Approximate values from a learned model for possibly hypothetical materials (not calculations).

ML-r²SCAN+rVV10 with HSE06 band edges run on R-3c AlF3(01-12) on Cmc21 Sr2Nb2O7(010) finished: band offset VBM(AlF₃) − VBM(Sr₂Nb₂O₇) = -3.01 eV
ML-r²SCAN+rVV10 with HSE06 band edges run on cubic SrF₂(110)/chalcopyrite AgAlTe₂(101) stack finished: band offset VBM(SrF₂) − VBM(AgAlTe₂) = -4.76 eV
ML-r²SCAN+rVV10 with HSE06 band edges run on orthorhombic CaZrO₃(001)/tetragonal PbClF(001) stack finished: band offset VBM(CaZrO₃) − VBM(PbClF) = -0.14 eV
ML-r²SCAN+rVV10 with HSE06 band edges run on P-4m2 AlGaAs2(100) [zincblende (110)] on P21/c SrNb2O6(010) finished: band offset VBM(AlGaAs₂) − VBM(SrNb₂O₆) = 3.76 eV
ML-r²SCAN+rVV10 with HSE06 band edges run on orthorhombic RuP₂(010)/rhombohedral Sb₂TeSe₂(0001) stack finished: band offset VBM(RuP₂) − VBM(Sb₂TeSe₂) = -0.55 eV
ML-r²SCAN+rVV10 with HSE06 band edges run on rock-salt LuN(100)/monoclinic Ga₂O₃(100) stack finished: band offset VBM(LuN) − VBM(Ga₂O₃) = 3.45 eV
ML-r²SCAN+rVV10 with HSE06 band edges run on P4/nmm SmSF(001) on Pnma MoO3(100), fit 2 (remark: 4f levels left out) finished: band offset VBM(SmSF) − VBM(MoO₃) = 2.33 eV
ML-r²SCAN+rVV10 with HSE06 band edges run on hexagonal CdS(101̄0)/cubic ZrO₂(111) stack finished: band offset VBM(CdS) − VBM(ZrO₂) = 1.65 eV
ML-r²SCAN+rVV10 with HSE06 band edges run on cubic SrF₂(111)/rhombohedral CdCl₂(0001) stack finished: band offset VBM(SrF₂) − VBM(CdCl₂) = -0.40 eV
ML-r²SCAN+rVV10 with HSE06 band edges run on orthorhombic RuSb₂(010)/tetragonal ZnSnAs₂(110) stack, fit 4 finished: band offset VBM(RuSb₂) − VBM(ZnSnAs₂) = -0.29 eV
ML-r²SCAN+rVV10 with HSE06 band edges run on orthorhombic AgCu₂PS₄(010)/tetragonal CuGaSe₂(110) stack finished: band offset VBM(AgCu₂PS₄) − VBM(CuGaSe₂) = -0.59 eV
ML-r²SCAN+rVV10 with HSE06 band edges run on trigonal CaSb₂O₆(112̄0)/cubic Gd₂O₃(110) stack (remark: 4f levels left out) finished: band offset VBM(CaSb₂O₆) − VBM(Gd₂O₃) = -0.97 eV
ML-r²SCAN+rVV10 with HSE06 band edges run on tetragonal Pb₂ZrTiO₆(110) [perovskite (100)]/cubic LiCl(110) stack, fit 2 finished: band offset VBM(Pb₂ZrTiO₆) − VBM(LiCl) = 1.14 eV
ML-r²SCAN+rVV10 with HSE06 band edges run on orthorhombic Ag₂SiO₃(010)/cubic CaO(100) stack finished: band offset VBM(Ag₂SiO₃) − VBM(CaO) = 0.23 eV
ML-r²SCAN+rVV10 with HSE06 band edges run on cubic KMgF₃(100)/trigonal Si₃N₄(101̄0) stack finished: band offset VBM(KMgF₃) − VBM(Si₃N₄) = -3.85 eV
ML-r²SCAN+rVV10 with HSE06 band edges run on cubic Ge(111)/paraelectric BaAl₂O₄(101̄0) stack, fit 2 finished: band offset VBM(Ge) − VBM(BaAl₂O₄) = 3.62 eV
ML-r²SCAN+rVV10 with HSE06 band edges run on aragonite-type LaBO₃(100)/cuprite Cu₂O(110) stack finished: band offset VBM(LaBO₃) − VBM(Cu₂O) = -2.72 eV
ML-r²SCAN+rVV10 with HSE06 band edges run on chalcopyrite AgInTe₂(001)/cubic BaTe(100) stack finished: band offset VBM(AgInTe₂) − VBM(BaTe) = 0.26 eV
ML-r²SCAN+rVV10 with HSE06 band edges run on cubic CsH(100)/tetragonal CuInSe₂(110) stack finished: band offset VBM(CsH) − VBM(CuInSe₂) = -0.29 eV
ML-r²SCAN+rVV10 with HSE06 band edges run on tetragonal BaS₃(001)/tetragonal BaTe₂(112) stack finished: band offset VBM(BaS₃) − VBM(BaTe₂) = -1.61 eV
ML-r²SCAN+rVV10 with HSE06 band edges run on rhombohedral RbNdSe₂(101̄4)/tetragonal TmOI(001) stack, fit 2 (remark: 4f levels left out) finished: band offset VBM(RbNdSe₂) − VBM(TmOI) = 1.81 eV
ML-r²SCAN+rVV10 with HSE06 band edges run on F-43m CdS(111)A on P63/mmc Li3As(0001) finished: band offset VBM(CdS) − VBM(Li₃As) = -1.66 eV
ML-r²SCAN+rVV10 with HSE06 band edges run on cubic CoAl₂O₄(100)/orthorhombic Bi₂S₃(100) stack finished: band offset VBM(CoAl₂O₄) − VBM(Bi₂S₃) = -0.54 eV
ML-r²SCAN+rVV10 with HSE06 band edges run on rhombohedral RbLuO₂(101̄4)/cubic AlAs(110) stack finished: band offset VBM(RbLuO₂) − VBM(AlAs) = -1.46 eV